Crystal & Functional & Remark & Result \\
\hline
β-(InₓGa₁₋ₓ)₂O₃ (x = 0.125)/β-Al₁.₂₅In₀.₅Ga₀.₂₅O₃ heterojunction, (010) orientation, at the in-plane lattice constant of β-Al₀.₇₅In₀.₂₅GaO₃ & an ML model of a dielectric-dependent hybrid + SOC & this method failed a lab check & CBM of β-Al₁.₂₅In₀.₅Ga₀.₂₅O₃ relative to β-In₀.₂₅Ga₁.₇₅O₃ 0.64 eV \\
half-Heusler ZrCoBi(110) with a TiSi₂(001) [Cmcm] overlayer & ML-r2SCAN+rVV10 with HSE06 band edges & this method failed a lab check & Schottky barrier Φn 0.36 eV \\